Machine-learning estimates, not calculations

crystal  theory  remark  result
CuPd(110) on WSi$_2$(110)  estimated r²SCAN+rVV10  this method has passed no lab check, and failed one on pairs that react  ideal work of separation (W$_{sep}$) 3.9 J/m^2
tetragonal TaBO$_4$(100) on a tetragonal CuGaSe$_2$(101) substrate  estimated r²SCAN+rVV10  -  separation work 0.5 J/m^2
Ce(001) on LiYF$_4$(101)  estimated r²SCAN+rVV10  this method failed a lab check: a work of adhesion's change between two substrates  ideal work of separation (W$_{sep}$) 0.8 J/m^2
R-3m HgIn(10-14) on Fd-3m Si(100)  estimated r²SCAN+rVV10  this method failed a lab check: work of separation  separation work 2.1 J/m^2
tetragonal AcOBr(001) on a rhombohedral LaAlO$_3$(01-12) substrate  estimated r²SCAN+rVV10  -  separation work 0.3 J/m^2
trigonal Ti$_3$O(0001) on a cubic Yb(100) substrate  estimated r²SCAN+rVV10  -  separation work 2.4 J/m^2
hexagonal NiSb(10-11) on a tetragonal LaOCl(001) substrate  estimated r²SCAN+rVV10  this method failed a lab check: work of separation  separation work 0.5 J/m^2
Pna21 MgSiN2(010) on P21 HfZrO4(001) [ferroelectric hafnia (100)]  estimated r²SCAN+rVV10  -  separation work 3.1 J/m^2